Estimates from a network trained on simulations for possibly hypothetical materials (not calculations).

ML-GW (G0W0 from r2SCAN) run on cubic MgO4Y2 (P213) finished: estimated electronic band gap = 6.44 eV
ML-r2SCAN+rVV10 run on amorphous Si62Al38 oxide (remark: a learned potential made the glass) finished: Young's modulus of elasticity = 81 GPa
ML-r2SCAN run on triclinic CsO7V2Y (P-1), (010) surface plane finished: ionization energy = 6.19 eV
ML-r2SCAN+rVV10 run on double-layer Mg2Al2S5 (remark: this method failed a lab check) finished: separation work = 0.246 J/m^2
ML-r2SCAN run on Ta2Si contact to GaP(001) finished: interface energy = 1.16 J/m^2
ML-r2SCAN run on amorphous Mg38Sb37Ta25 oxynitride with 16% N (remark: a learned potential made the glass) finished: energy of formation (E_form) = -2.22 eV/atom
ML-r2SCAN run on Mn6Si5 (Ibam) finished: G-modulus = 98 GPa
ML-HSE06 run on tetragonal GeS2 (I41/acd), substitutional Sb impurity at the Ge site (Sb_{Ge}) (remark: further charges may be stable) finished: (0/−1) defect level above the top of the valence band = 2.04 eV